Output of a DFT surrogate (not first-principles results)

Calculations on PtZr5C6 in C2/m with ML-r2SCAN yield a reflectivity at 650 nm of 49 %.
With ML-r2SCAN, we obtain for Hf₃CrIr₂ in No. 123 a cohesion energy of 6.8 eV atom⁻¹.